Output of a DFT surrogate for materials that may not exist

| crystal | space group | case | theory | work function [eV] |
|---|---|---|---|---|
| BaCu2Zn | No. 59 | (010) surface | ML-DFT-r2SCAN | 2.9 |